Surrogate-model predictions

{"compound": "CaMoO4 (101)/CuInTe2 (110)", "method": "ML-predicted r2SCAN+rVV10", "work of separation W_sep [J/m^2]": 0.4}
{"compound": "hexagonal MoS2 (0001)/La2Pd2O5 (110)", "method": "ML-predicted r2SCAN+rVV10", "work of separation W_sep [J/m^2]": 0.6}
{"compound": "Ti (10-11)/Pt2Si (101)", "method": "ML-predicted r2SCAN+rVV10", "work of separation W_sep [J/m^2]": 4.2}
{"compound": "NdAlO3 (0001)/LiO (0001)", "method": "ML-predicted r2SCAN+rVV10", "work of separation W_sep [J/m^2]": 1.4}
{"compound": "Fm-3m Al(110) on Pnma YFeO3(001)", "method": "ML-predicted r2SCAN+rVV10", "remark": "this method failed a lab check: work of separation", "work of separation W_sep [J/m^2]": 2.3}
{"compound": "NbPd3 (101)/PbTe (100)", "method": "ML-predicted r2SCAN+rVV10", "remark": "this method failed a lab check: work of separation", "work of separation W_sep [J/m^2]": 2.3}
{"compound": "R-3m MgB9N(0001) on Cmc21 Si2N2O(110)", "method": "ML-predicted r2SCAN+rVV10", "work of separation W_sep [J/m^2]": 2.5}
{"compound": "BaPdS2 (010)/ScAl3N4 (010) [wurtzite (11-20)]", "method": "ML-predicted r2SCAN+rVV10", "work of separation W_sep [J/m^2]": 0.8}
{"compound": "NbC (100)/LaNi2 (100)", "method": "ML-predicted r2SCAN+rVV10", "work of separation W_sep [J/m^2]": 2.8}
{"compound": "film of Ti (0001) on Pd2Si (11−21)", "method": "ML-predicted r2SCAN+rVV10", "remark": "this method has passed no lab check, and failed one on pairs that react", "work of separation W_sep [J/m^2]": 4.2}
{"compound": "InP (111)A/cubic GeTe (111)", "method": "ML-predicted r2SCAN+rVV10", "work of separation W_sep [J/m^2]": 1}
{"compound": "P63/mmc Cr2AlC(0001) on Fm-3m ThP(100)", "method": "ML-predicted r2SCAN+rVV10", "work of separation W_sep [J/m^2]": 3.1}